Machine-learning estimates, not calculations

CaF2, interstitial Sb in the -1 charge state, fluorite-type | surrogate r2SCAN | migration enthalpy: 0.71 eV
hexagonal GeO2, N on O's site next to interstitial Cu | ML-predicted HSE06 (remark: shallow levels aren't counted) | +1/0 charge-state transition energy above the VBM: 2.53 eV
c-In2O3, Ge_In substitution next to a K_i interstitial | ML-predicted HSE06 | binding energy for E_F pinned at the conduction band's bottom: -0.14 eV
wurtzite AlN, Li-on-Al substitution and a single Al vacancy on neighbouring sites | surrogate HSE06 (remark: shallow levels aren't counted) | ε(-1/-2) above the valence band maximum: 2.27 eV
wurtzite GaN, O_i-O_i pair | surrogate HSE06 | association energy for O_i(+1) + O_i(+1) → O_i–O_i(+2): 0.87 eV
monoclinic Ga2O3, Li substituting for Ga next to the Cl_O substitutional defect | estimated HSE06 | binding energy of the +2 complex: 0.79 eV
α-Al2O3, nearest-neighbor pair of a Cr atom at an interstitial site and substitutional Si on the O sublattice | ML-estimated HSE06 | binding energy (positive if they attract) (Si_O(0) + Cr_i(+1) → Si_O–Cr_i(+1)): 2.36 eV
zinc-blende InP, first-neighbour pair formed by Si substituting for In and substitutional F on the P site | ML-predicted HSE06 (remark: shallow levels aren't counted) | +3/+1 thermodynamic level (from VBM): 0.56 eV
HfO2 (space group Pca21), tungsten in place of one hafnium atom paired with a H_i interstitial | surrogate HSE06 (remark: shallow levels aren't counted) | depth of the -5/-7 level below the CBM: 0.16 eV
2H-WS2, fluorine on the sulfur site beside a beryllium atom occupying a tungsten site | estimated HSE06 | complex binding energy with E_F at the valence band's top: 1.4 eV
ZrO2 (space group P42/nmc), migration of interstitial tantalum, tetragonal, charge +5 | ML-estimated r2SCAN | migration barrier: 2.6 eV
Mo (space group Im-3m), As_Mo with a neighbouring V_Mo, bcc | ML-predicted r2SCAN | activation energy for migration: 1.52 eV
Si, substitutional indium impurity next to a substitutional vanadium impurity | ML-HSE06 | binding energy of the complex ((In(Si)–vanadium(Si)) (q = 0) formed from In(Si) (q = -1) + vanadium(Si) (q = +1), positive means attraction): 1.03 eV
4H-SiC (space group P63mc), S at a site normally held by C immediately neighbouring the As_Si substitutional defect | ML-estimated HSE06 (remark: shallow levels aren't counted) | position of the +3/+2 level above the VBM: 1.29 eV
MgO (space group Fm-3m), N occupying one O site and Te on the O sublattice on neighbouring sites | estimated HSE06 (remark: shallow levels aren't counted) | +3/+2 charge-state transition energy above the VBM: 1 eV
orthorhombic Si2N2O, nearest-neighbour pair of P occupying one Si site and Sn occupying one Si site | ML-predicted HSE06 | binding energy (positive if they attract) (P_Si(-1) + Sn_Si(-2) → P_Si–Sn_Si(-3)): -0.23 eV